Estimates, from a fitted model

# ML-estimated band gap [electron-volts]; ML-estimated average atomic volume [Å³]
CsNa₈(Al₇O₁₂)₃ is 5.93, 12.06
Mo₀.₉₈Zr₀.₀₂S₂ is 1.85, 17.71
KBi(SeS₄)₂ is 1.72, 26.1
Ag₁.₉₄Cu₀.₀₆SrSiS₄ is 2.16, 21.7
ZnAgAsS3 is 2.12, 20.9
RuF₀.₀₆I₂.₉₄ is 0.85, 33.6
Ag₂HgGeS₄ is 1.82, 22.7
CuBaZr2O6 is 2.50, 13.03
CsCeCdS3 is 2.67, 29.9
Bi₀.₀₂InAs₀.₉₈ is 0.34, 28.0
Sn₀.₂₅Cu₀.₇₅O is 1.20, 12.34
Ag₁.₇Cu₀.₁Se is 0.57, 20.8
GeO₀.₂Se₀.₈ is 1.32, 23.0
LiBiSe₂ is 0.21, 24.1
In₃O₅ is 2.92, 12.82
Be₀.₂₅Mg₀.₇₅CN₂ is 5.11, 11.11